A machine-learned model estimated all of the following values to approximate the stated functional; they are not calculations or measurements. Some random noise has been added.

Surrogate HSE06 hybrid DFT predicts the pair binding energy (neutral defects, positive = bound) for the (Mn$_{i}$–Ni$_{Ge}$) defect complex in zinc-blende Si$_{0.5}$Ge$_{0.5}$ (ordered alloy phase) to be about 1.76 eV.
Density functional theory with surrogate HSE06 hybrid DFT puts the binding energy (neutral pair from neutral constituents, energy cost of separating the pair) for Te on Si's site next to interstitial Cr in diamond cubic Si (Fd-3m) at 0.55 eV.
The table lists the surrogate r2SCAN meta-GGA dopant segregation energy (best interface site relative to the semiconductor interior, negative if the interface is preferred) for Zr at an interstitial site at the interface that Si(111) forms with LaGe (remark: an idealized interface) as about -1.78 eV.
Here the interfacial work of separation (both surfaces relaxed, impurity retained by the one that binds it more strongly) for CuZn(110) in contact with ZrN(001) across an interface containing Cl at a dose of 4.2e14 cm^-2 (remark: this method has passed no lab check, and failed one on pairs that react) is given by surrogate r2SCAN+rVV10 as 0.51 J m⁻².
Property: energy of segregation (dopant at the optimal interface site minus dopant in the semiconductor); system: amorphous Nb<sub>2</sub>O<sub>5</sub> on Si(001) with a substitutional Sn atom at the interface (remark: an idealized interface; a learned potential made the glass); surrogate r2SCAN meta-GGA value: -0.18 eV.
Our surrogate HSE06 hybrid DFT estimate of the sequential binding energy (energy with which the preformed neutral cluster holds one further neutral interstitial) for the defect in Ge made by adding the Zn_i defect to a vacant site bordered by three In in substitutional positions is 2.1 eV.
We consider a Sc-on-Al substitution complexed with O at an interstitial site in zinc-blende AlAs (F-43m), for which the surrogate HSE06 hybrid DFT binding energy (positive if they attract) (between neutral defects) is 1.0 eV.
Surrogate r2SCAN+rVV10 relaxed separation energy per unit area for the Pd(001)-on-SnO<sub>2</sub>(101) interface carrying H at an areal density of 8.6 nm^-2 (remark: this method failed a lab check: a work of adhesion's change between two substrates): 1.5 J m⁻².
This section concerns the Co_i defect at the buried interface of PdGa-covered Si(001) (remark: an idealized interface), whose dopant segregation energy (positive if the dopant prefers the semiconductor interior to every interface site) in surrogate r2SCAN meta-GGA is -1.7 eV.
Within the surrogate r2SCAN meta-GGA approximation, the segregation energy (dopant energy at the best interface site minus that inside the semiconductor) for the Cu/SiGe(110) interface with interstitial Pd (remark: an idealized interface) takes the value -1.2 eV.
For the vacancy-centred STeV cluster in diamond-cubic Ge, the total neutral-cluster binding energy at the surrogate HSE06 hybrid DFT level of theory is 4.7 eV.
